## GaMo₃S₆ (Imm2), Nb_{Mo}
ML-HSE06 results
remark: further charges may be stable
(0/−) level relative to the valence band maximum: 0.57 eV

## Al₄TiO₈ (C2/m), N_{O}
ML-HSE06 results
remark: further charges may be stable
(0/−) level relative to the valence band maximum: 1.87 eV

## Al0.1875Ga0.8125As/Si0.21875Ge0.78125 on GaP(110)
ML-HSE06 with spin–orbit coupling results
remark: this method failed a lab check
valence band offset ΔE_v (positive if lower in Si₀.₂₁₈₇₅Ge₀.₇₈₁₂₅): -0.48 eV

## Na₂CdSiSe₄ (Pc)
ML-r2SCAN+rVV10 results
directionally averaged lattice thermal conductivity κ_l at 300 K for a monoisotopic composition (Peierls–Boltzmann equation, r2SCAN): 0.66 W/m·K

## Zr₂Pd₃Cu (P4mm)
ML-r2SCAN results
resistivity ρ at 300 K: 11.6 μΩ·cm

## V₄CuW₄SO₂₅ (Cm)
ML-r2SCAN results
r2SCAN-calculated ε_inf: 5.43

## ordered Cd₀.₂Zn₀.₈Te₀.₈S₀.₂ (Imm2), Eu_{Cd}
ML-r2SCAN+rVV10 with HSE06 band edges results
remark: further charges may be stable
(+/0) level relative to the valence band maximum: 0.26 eV

## a-HfO₂ with a crystalline Ba₃V overlayer, with 2 interfacial O atoms per nm²
ML-r2SCAN results
remark: a learned potential made the glass
work of adhesion W_ad for rigid separation: 2.77 J/m²